| Compound | Space group | Functional | Maximum polar LO phonon wavenumber [cm⁻¹] |
|---|---|---|---|
| monoclinic Eu2AcAuO6 | C2/m | ML-r2SCAN meta-GGA | 651 |